Estimated by a model fitted to DFT

Q: What does ML-predicted HSE06 hybrid DFT give for the Nb_Al–Mg_Al center in alpha-Al₂O₃?
A: The E_b (energy cost of separating the pair) for Mg_Al[1-] + Nb_Al[1+] ⇌ (Mg_Al-Nb_Al)[0] is 0.56 eV.

Q: What does ML-estimated HSE06 hybrid DFT give for the v_Hf–O_Hf center in hafnium oxide HfO₂ [Pca2₁, No. 29]?
A: The E_b (energy cost of separating the pair) for O_Hf[1+] + v_Hf[0] ⇌ (O_Hf-v_Hf)[1+] is 1.17 eV.

Task: estimate the ML-HSE06 hybrid DFT result for the Nᵢ–Ag_Si center in diamond cubic Si [Fd3̄m, No. 227].
Answer: E_b (energy cost of separating the pair) for n-type limit, E_F = E_c 1.16 eV

Task: estimate the estimated HSE06 hybrid DFT result for Si on Ga's site next to a vacancy of Ga in wurtzite GaN [P63mc].
Answer: E_b (energy cost of separating the pair) for E_F = E_v + E_g/2 1 eV

Task: estimate the ML-HSE06 hybrid DFT result for interstitial vanadium (V, which isn't a vacancy) next to interstitial vanadium (V, which isn't a vacancy) in 4H-SiC [P63mc].
Answer: E_b (energy cost of separating the pair) for vanadiumᵢ[0] + vanadiumᵢ[1+] ⇌ (vanadiumᵢ-vanadiumᵢ)[1+] 1.9 eV

Q: What does estimated HSE06 hybrid DFT give for the Feᵢ–Sb_Zr center in monoclinic ZrO₂?
A: The E_b (energy cost of separating the pair) for Sb_Zr[1-] + Feᵢ[1-] ⇌ (Sb_Zr-Feᵢ)[2-] is 0.25 eV.